Estimates, from a fitted model

Columns: ML-estimated highest phonon frequency [meV]; ML-estimated mean atomic volume [Å^3]; ML-estimated characteristic Debye temperature [K]
Nb4N3Cl11, 109 23.7 193
samarium oxide fluoride, 57.9 14.15 395
Ca0.9Ba0.1SO4, 147 13.14 413
KCaCO3Cl, 181 16.77 366
monoclinic NaGa(SO4)2 (C2/m), 160 11.82 437
monoclinic YAu2 (C2/c), 20.8 20.4 229
YTeAg, 22.5 25.2 214
SbMnS, 36.0 20.7 269
caesium cyanide, 261 28.3 124
AlCoGe, 45.2 14.48 451
BO, 189 11.31 617
dimolybdenum pentoxide, 121 15.02 344
Cd0.22Hg0.78Se, 22.9 28.4 154
Na2Co3GaO8, 87.1 11.39 405
Ca2PbSbN, 64.7 24.0 234
CsN8, 274 16.93 192